Estimates, from a fitted model

Columns: ML-estimated band gap E_g [electron volts]; ML-estimated Debye temperature [K]; ML-estimated hardness [GPa]; ML-estimated enthalpy of formation ΔH_f [eV/atom]; ML-estimated shear modulus [GPa]
Ti₃Tb₄O₁₂: 3.61 509 10 -3.67 93
FeMn₃Se₂Cl₄: 2.84 213 1.5 -1.18 14.9
P3RhSe6 (P6322): 1.56 187 2.5 -0.29 16.8
SnI₃.₉₆Cl₀.₀₄: 2.30 97.0 0.57 -0.38 4.78
CaV1.9P0.1O6: 2.61 448 4.6 -2.70 39.1
LaOBr₀.₃Cl₀.₇: 5.48 297 2.7 -3.51 37.8
BeGeP₂: 1.83 554 12 -0.36 67
Ag₂Fe₄P₂S₂O₉: 2.35 342 4.6 -1.62 31.2